Estimated by a model fitted to DFT

quartz (SiO2) [P3221], I on the O site next to S replacing an O atom
functional: ML-predicted HSE06
remark: shallow levels aren't counted
distance of the +1/0 level below the conduction band: 1.88 eV

sapphire (Al2O3), Cd on Al's site next to Zr on Al's site
functional: surrogate HSE06
remark: shallow levels aren't counted
-1/-2 level below the conduction band minimum: 0.39 eV

2H-MoS2, Ba on Mo's site next to Lu on Mo's site
functional: ML-predicted HSE06
remark: shallow levels aren't counted
distance of the -1/-2 level below the conduction band: 0.45 eV

Hf0.5Zr0.5O2 in hafnia's polar orthorhombic form, with Hf and Zr in alternate (001) planes, B substituting for Hf beside an Al_Zr substitution
functional: surrogate HSE06
remark: shallow levels aren't counted
E_C − ε(0/-2): 4.08 eV

monoclinic HfO2, nearest-neighbour pair of one Se atom in place of a host O atom and substitutional Ba on the Hf site
functional: ML-estimated HSE06
remark: shallow levels aren't counted
energy of the +2/0 transition below the conduction band bottom: 3.63 eV

β-Ga2O3, single C atom replacing O next to Na occupying one Ga site
functional: ML-predicted HSE06
remark: shallow levels aren't counted
+4/+2 transition level relative to the CBM (downward): 1.87 eV